Estimates for ideal, clean interfaces

At the ML-predicted r2SCAN+rVV10 level, I4/mmm K2HgO2(001) on I-42d ZnSnP2(100) shows a work of separation W$_{sep}$ of 0.6 J/m2.

At the ML-predicted r2SCAN+rVV10 level, scandium antimonide (100) on a scandium diboride (10$\bar{1}$1) substrate shows a work of separation W$_{sep}$ of 1.7 J/m2.

At the ML-predicted r2SCAN+rVV10 level, ruthenium dioxide (100) on a bismuth oxyiodide (001) substrate (remark: this method failed a lab check: work of separation) shows a work of separation W$_{sep}$ of 0.2 J/m2.

At the ML-predicted r2SCAN+rVV10 level, Cu$_6$Sn$_5$(001) on a hafnium dihydride (101) substrate shows a work of separation W$_{sep}$ of 2 J/m2.

According to ML-predicted r2SCAN+rVV10, tetragonal germanium dioxide (110) on a bismuth indate (010) substrate has a work of separation W$_{sep}$ of 2.1 J/m2.

At the ML-predicted r2SCAN+rVV10 level, NdMg$_2$(110) on a LaRh(010) substrate shows a work of separation W$_{sep}$ of 1.5 J/m2.

According to ML-predicted r2SCAN+rVV10, hafnium dodecaboride (111) on a titanium dioxide (101) (P4$_2$/mnm) substrate (remark: this method failed a lab check: work of separation) has a work of separation W$_{sep}$ of 2.5 J/m2.

At the ML-predicted r2SCAN+rVV10 level, lanthanum dihydride (111) on a lithium hexafluorozirconate (10$\bar{1}$0) substrate (remark: this method failed a lab check: work of separation) shows a work of separation W$_{sep}$ of 0.4 J/m2.

At the ML-predicted r2SCAN+rVV10 level, potassium hydride (110) on a praseodymium scandate (001) substrate shows a work of separation W$_{sep}$ of 0.9 J/m2.

According to ML-predicted r2SCAN+rVV10, iridium(110) on a FeAl$_3$Si$_2$(001) substrate has a work of separation W$_{sep}$ of 5.7 J/m2.

At the ML-predicted r2SCAN+rVV10 level, SmRh(100) on an erbium arsenide (100) substrate shows a work of separation W$_{sep}$ of 2.4 J/m2.

According to ML-predicted r2SCAN+rVV10, Y$_5$Si$_3$(0001) on a gallium antimonide (111)A substrate (remark: this method failed a lab check: work of separation) has a work of separation W$_{sep}$ of 2.2 J/m2.

At the ML-predicted r2SCAN+rVV10 level, zirconium monotelluride (10$\bar{1}$0) on a copper cadmium tin sulfide (001) substrate (remark: this method failed a lab check: work of separation) shows a work of separation W$_{sep}$ of 0.5 J/m2.

According to ML-predicted r2SCAN+rVV10, Pm-3m ScPt3(100) on Fm-3m Co2MnGe(111) has a work of separation W$_{sep}$ of 4.4 J/m2.

According to ML-predicted r2SCAN+rVV10, tantalum tetratelluride (110) on a calcium orthostannate (101) substrate (remark: this method failed a lab check: work of separation) has a work of separation W$_{sep}$ of 0.5 J/m2.

At the ML-predicted r2SCAN+rVV10 level, zirconium disilicide (010) on a t-ZrO$_2$(101) substrate (remark: this method failed a lab check: work of separation) shows a work of separation W$_{sep}$ of 1.6 J/m2.

At the ML-predicted r2SCAN+rVV10 level, CaZn$_2$P$_2$(10$\bar{1}$1) on a potassium peroxide (110) substrate shows a work of separation W$_{sep}$ of 0.8 J/m2.

According to ML-predicted r2SCAN+rVV10, F-43m BeS(111)B on P63/mmc WSe2(0001) has a work of separation W$_{sep}$ of 0.5 J/m2.

At the ML-predicted r2SCAN+rVV10 level, P63/mmc Ru(10-11) on P63/mmc Zr(0001) shows a work of separation W$_{sep}$ of 5.6 J/m2.

According to ML-predicted r2SCAN+rVV10, P63/mmc Mo2GaC(0001) on P6/mmm NdGa2(0001) has a work of separation W$_{sep}$ of 3.7 J/m2.

According to ML-predicted r2SCAN+rVV10, LaZn(110) on a strontium pyroborate (101) substrate (remark: this method failed a lab check: work of separation) has a work of separation W$_{sep}$ of 1.1 J/m2.

At the ML-predicted r2SCAN+rVV10 level, a tungsten(110) coating on B-ended scandium diboride (0001) (remark: this method has passed no lab check, and failed one on pairs that react) shows a work of separation W$_{sep}$ of 6.5 J/m2.

At the ML-predicted r2SCAN+rVV10 level, sodium(110) on a manganese phosphorus trisulfide (001) substrate (remark: this method failed a lab check: work of separation) shows a work of separation W$_{sep}$ of 0.7 J/m2.

According to ML-predicted r2SCAN+rVV10, Pm-3m ZrRu(111) on P63/mmc SrIn2P2(0001) (remark: this method failed a lab check: work of separation) has a work of separation W$_{sep}$ of 3.3 J/m2.